According to ML-r2SCAN+rVV10, Sc3AlMn5 (space group No. 189) has a predicted energy gap of 0.00 eV. At the ML-r²SCAN level, DyAu2Cu (space group No. 225) (remark: 4f levels left out) shows a predicted energy gap of 0.00 eV. At the ML-r²SCAN level, Ag2CdGeTe2S2 (space group No. 5) shows a predicted energy gap of 0.58 eV. According to ML-r²SCAN, Na2AgCuSn2 (space group No. 156) has a predicted energy gap of 0.00 eV.